Surrogate-model predictions

## P6_3/mmc Hf(10-11) grown on Pnma SrSnO3(001)
estimated r²SCAN+rVV10 results
remark: this method failed a lab check: work of separation
interface separation energy: 4.49 J/m2

## I4_1/a SrMoO4(001) grown on R-3m RbLaO2(10-14)
estimated r²SCAN+rVV10 results
interface separation energy: 0.68 J/m2

## P6/mmm ScB2(0001) on I41/amd Sn(110)
estimated r²SCAN+rVV10 results
interface separation energy: 2.66 J/m2

## I4/m Ba2CaWO6(001) on Pbcm CaNb2O4(100)
estimated r²SCAN+rVV10 results
interface separation energy: 1.55 J/m2